| Formula | Theory | Remark | Modulus of elasticity [GPa] |
|---|---|---|---|
| amorphous Si68B26Zr6 oxynitride with 34% N | ML-r²SCAN+rVV10 | a learned potential made the glass | 101 |
| amorphous As36Ga15Se49 | ML-r²SCAN+rVV10 | a learned potential made the glass | 23 |